Machine-learning estimates, not calculations

ML-r2SCAN+rVV10 predicts that a HfTe2(0001)/Fe(110) stack has a work of separation of 1.2 J/m².

ML-r2SCAN+rVV10 predicts that Mo(110) on Na2O(110) (remark: this method failed a lab check: a work of adhesion's change between two substrates) has a work of separation of 1.5 J/m².

ML-r2SCAN+rVV10 predicts that an InN(10-10)/CaGeN2(110) stack has a work of separation of 1.3 J/m².

ML-r2SCAN+rVV10 predicts that an Os(10-10)/BaO(100) stack (remark: this method failed a lab check: work of separation) has a work of separation of 1.4 J/m².